In₀.₁₂₅Al₀.₈₇₅As₀.₀₆₂₅P₀.₉₃₇₅/AlAs heterojunction, coherently strained to (001)-oriented In₀.₀₄₅Ga₀.₉₅₅As by ML-HSE06 with spin–orbit coupling (remark: this method failed a lab check) → valence-band offset (In₀.₁₂₅Al₀.₈₇₅As₀.₀₆₂₅P₀.₉₃₇₅ minus AlAs) -0.25 eV
GaAs₁₋ₓSbₓ (x = 0.0625)/Si heterojunction, coherently strained to (001)-oriented Si₀.₂₅Ge₀.₇₅ by ML-HSE06 with spin–orbit coupling (remark: this method failed a lab check) → conduction-band offset (Si minus GaAs₀.₉₃₇₅Sb₀.₀₆₂₅) -0.60 eV
CaCuAsO3 [Cm] by ML-r²SCAN → estimated band gap Eg 1.96 eV
Y2CuP2O [C2/m] by ML-HSE → estimated band gap Eg 0.05 eV